# Values estimated by a neural network

Calculations on the (012) surface of Ca3Cu2Ni4P6 [Immm] with ML-r2SCAN meta-GGA yield an electron work function of 3.95 eV.
With ML-r2SCAN meta-GGA, we obtain for the (11-1) surface of ScV8O6 [P2/c] an electron work function of 3.39 eV.